Machine-learning estimates for known or invented materials (not calculations).

Q: What does ML-r2SCAN meta-GGA give for a-Fe59Zr26Ni9Si6 (remark: a learned potential made the glass)?
A: The E_form is -0.06 eV atom⁻¹.

Task: estimate the ML-r²SCAN+rVV10 result for melt-quenched amorphous Ag26Ge22Si5S47 (remark: a learned potential made the glass).
Answer: E_form -0.20 eV atom⁻¹

Task: estimate the ML-r²SCAN+rVV10 result for melt-quenched amorphous Ge12Te75Se13 (remark: a learned potential made the glass).
Answer: E_form 0.07 eV atom⁻¹

Q: What does ML-r²SCAN+rVV10 give for amorphous Hf60Co40 oxide (remark: a learned potential made the glass)?
A: The E_form is -3.09 eV atom⁻¹.